Machine-learning estimates for known or invented materials

## Fe₅MoSb₂ [I4/mmm]
ML-r²SCAN results
ωp: 3.2 eV

## Mg₂YGa₂ [Cmmm]
ML-r²SCAN results
ωp: 4.9 eV

## Ni5PtZn2 [I4/mmm]
ML-r²SCAN results
ωp: 4.6 eV

## In2Ta3S6 [P21/c]
ML-r2SCAN+rVV10 results
ωp: 2.3 eV

## Mg₃In₁₂AgAu₂ [Cmcm]
ML-r²SCAN results
ωp: 5.3 eV

## Mg₅Ni₁₄Sb₁₀Pt₂₁ [P4₂/mcm]
ML-r²SCAN results
ωp: 2.9 eV

## Li₃ScIn₄ [R-3m]
ML-r²SCAN results
ωp: 5.0 eV

## Zr₅ScCr₃Cu₆Rh₇ [P4mm]
ML-r²SCAN results
ωp: 2.5 eV